These calculated values have been blurred a little, so none is exact

Task: estimate the approximate HSE06 result for Zr atom at an interstitial site in charge state +2 in MoS2 (space group P63/mmc) (bulk 2H, unpaired electrons: 2) (remark: r2SCAN's barrier changed by -0.22 eV from the smaller supercell to the larger, so it may not be converged in the cell's size; The lowest form's or the saddle's largest moves, in the smaller cell and then in HSE06, add up to over 0.8 Å, so HSE06's value is less sure).
Answer: migration energy (within the (0 0 1) plane) 1.33 eV